Compound	Space group	Case	Functional	Result
rhombohedral Rb3Mn2O8	R-3m, No. 166	-	ML-r²SCAN+U	spin polarisation of current 100 %
monoclinic HfPbO4	P2/c, No. 13	-	ML-DFT (r2SCAN)	total infrared intensity 5789 km/mol
Sc4NbRh5	P4/mmm	-	ML-DFT (r2SCAN)	transverse sound speed 2.45 km/s
SrLi2Ge2O6	P-1	(110) surface	ML-DFT (r2SCAN)	tensile surface stress averaged over directions 0.43 N/m
monoclinic Zr3Sc3Cu5Ag19	C2/m, No. 12	-	ML-DFT (r2SCAN)	bulk over shear modulus 3.24
tetragonal Mo5Ga3	I4/mcm, No. 140	neutral Mo vacancy (VMo)	ML-DFT (r2SCAN)	change of the net moment by a vacancy -0.001 μB
Sr2MgAs2	Ibam	at 300 K	ML-r²SCAN+rVV10	frequency below which heat is carried (50%) 45.7 cm-1
trigonal PtCu2Zn6	P-3m1, No. 164	-	ML-DFT (r2SCAN)	interband ε2 (1.25 eV) 22.4
tetragonal ScIr2Si2	I4/mmm, No. 139	-	ML-DFT (r2SCAN)	Curie Weiss temperature 54 K
monoclinic BaReO4Cl	Cc, No. 9	-	ML-hybrid DFT (HSE06)	birefringence 0.032
monoclinic BaS2F10	C2/c, No. 15	-	ML-r²SCAN+rVV10	widest phonon gap 66 cm-1
rhombohedral CsBiO2	R-3m, No. 166	-	ML-DFT (r2SCAN)	Debye temperature of the mean phonon frequency 378 K
Y3GaSe6	Cmc21	at 300 K	ML-DFT (r2SCAN)	frequency below which heat is carried (50%) 36.6 cm-1
rhombohedral ordered Sr0.5Ca0.5La	R3m, No. 160	-	ML-DFT (r2SCAN)	resistivity times mean free path along best axis 46.9 ×10⁻¹⁶ Ω m²
HfTaAu	I4/mmm	-	ML-DFT (r2SCAN)	elastic constant (C13) 138 GPa
melilite-type Sr2MnSi2O7	-	-	ML-r²SCAN+U and HSE06	largest shear thickness coupling k2 0.2 %
monoclinic Zr(SeO3)2	P2_1/c, No. 14	-	ML-DFT (r2SCAN)	density 3.99 g/cm³
orthorhombic Cd2SnBi	Pmmn, No. 59	-	ML-r²SCAN+rVV10	lowest plasma frequency 5.45 eV
tetragonal Ca2Au4Pt3As	P-4m2, No. 115	-	ML-DFT (r2SCAN)	hydrostatic bulk modulus 113 GPa
orthorhombic La2Fe9Si3Ge2	Cmcm, No. 63	-	ML-DFT (r2SCAN)	largest atomic moment 2.74 μB
double perovskite Ca2NiWO6	-	-	ML-r²SCAN+U	largest spin moment within a sphere 1.71 μB
hexagonal ThGa2CoSb8Pt6	P6_3/mmc, No. 194	-	ML-DFT (r2SCAN)	permittivity at 633 nm (ε1) 4.3
cubic Zr3TiMnRuO	F-43m, No. 216	-	ML-DFT (r2SCAN)	vibrational free energy (50 K) 37.6 meV/atom
GaBN2	Pmc21	-	ML-DFT (r2SCAN)	electron polaron binding 69 meV